| formula | space group | theory | predicted band gap [eV] |
|---|---|---|---|
| monoclinic Ba2As3 | P21/c | ML-HSE06 hybrid DFT | 1.15 |
| triclinic PdCd15Hg16S16Se16 | P1 | ML-HSE06 hybrid DFT | 0.65 |
| ZnNiAl4O8 | R3m | ML-HSE06 hybrid DFT | 4.76 |
| YPt5F | P4/mmm | ML-HSE06 hybrid DFT | 0.00 |
| orthorhombic Mg7Hf6N12OHF | Imm2 | ML-DD-r²SCANH with spin-orbit coupling | 2.53 |
| AuCuBeSeTe4 | P2 | ML-HSE06+D3 | 0.64 |
| AgMgHgAlO4 | P2/m | ML-HSE06 hybrid DFT | 2.23 |
| monoclinic V2LiKO6 | C2/c | ML-HSE06 hybrid DFT | 4.65 |